Machine-learning estimates for real and hypothetical materials (not simulated directly):

When Sb2O5 in #63 is calculated with ML-DFT (r2SCAN), the me* is 0.275 m₀. We ran ML-r2SCAN+rVV10 on Ba4GeBr4 in #12 and found that its me* is 0.52 m₀.